A fitted model's guesses (not first-principles results)

We ran ML-r²SCAN on barium zirconium selenide (BaZr2Se5) (space group C2/m) and found that its electronic contribution to the dielectric constant is 8.8.
We ran ML-r2SCAN and r2SCAN+rVV10 on Sr2GeSe2S2 (space group P21/m) and found that its electronic contribution to the dielectric constant is 5.23.